AuLa6N (space group R-3), (01-12)-oriented surface / ML-r2SCAN meta-GGA / work function: 2.70 eV